compound	space group	case	functional	remark	result
Cu2GeS3(010) [Cc]/PdBr2(101) [I4/mmm]	-	-	ML-r²SCAN+rVV10	this method failed a lab check	work of separation W_sep 0.4 J m⁻²
LiAlGeSiN4	Pc	Si migration by the interstitial mechanism, charge: 2, path: the easiest	ML-r²SCAN on a learned potential's paths	-	diffusion barrier 1.2 eV
Zr2RuPdBi2	I-42d	at 300 K	ML-r2SCAN	-	isotope-pure lattice thermal conductivity (LTC) 8 W/(m K)
BaNd2O5Zn	I4/mcm	at 300 K	ML-r2SCAN	-	isotope-pure lattice thermal conductivity (LTC) 3.0 W/(m K)